Estimates, from a fitted model

# ML-estimated bandgap [electron volts]; ML-estimated formation enthalpy [eV/atom]; ML-estimated volume per atom [Å³ per atom]; ML-estimated Debye temperature θ_D [K]
Tb1.94Ho0.06Se3 is 1.70 -2.1 24.8 238
Na2CdSi0.6Ge1.4Se6 is 2.43 -0.73 26.9 182
ClI2RbSn is 1.75 -1.2 39.6 128
Fe2IrO6Zn (space group P21/c) is 0.83 -1.4 10.37 422
K2.4As0.1Se0.6 is 1.41 -0.8 47.6 158
ClCrSe is 1.42 -1.0 21.4 251
Al0.47AsGa0.53 is 2.00 -0.51 22.6 358
CrGd4S9Sb is 1.46 -1.7 21.5 274
SrLi2Ta2O6.44S0.56 is 3.22 -2.9 12.63 428
GaGe3KSe8 is 2.27 -0.60 27.4 188
PRbS10Ta2 is 2.00 -0.8 24.5 187
Si0.54Ge0.46 is 1.01 -0.04 21.1 476
Cl4CoCs3NO3 is 3.07 -1.5 26.3 146
Rb4In2PtS6 is 2.17 -1.1 29.0 180
EuF3Rb is 3.03 -3.6 20.4 253
Ga0.6Al0.4As is 1.94 -0.51 22.6 352
LaLiS2 is 3.08 -2.1 21.9 315
Sb10Se19 is 1.17 -0.22 26.9 172
Ba6Zn3As4Pb4S19 is 2.27 -1.1 26.2 215
DyS3Tb is 2.24 -2.3 22.1 287
AgLaO2 is 3.60 -2.4 19.25 250
Ag2CsS4V is 1.59 -0.74 26.2 172
Zn0.87Ca0.13O is 3.42 -2.0 12.60 393
NaAl2AgSe4 (space group I-42d) is 2.78 -1.0 24.9 206
ordered AgInTe0.5S1.5 is 1.60 -0.47 26.0 187
Al1.65Ag0.3Se2.7 is 2.78 -1.0 24.5 248
In0.22Al0.78P is 2.40 -0.67 21.5 446
ordered Mg0.5Zn0.5GeP2 (space group I-4) is 2.05 -0.34 21.0 415
CuIn2MnO6 is 1.53 -1.6 10.71 431
BrCaOZn is 3.98 -2.2 19.40 260
AgAlSe4Sn is 1.78 -0.60 26.1 199
Ag3Se4Ta is 2.26 -0.45 27.7 141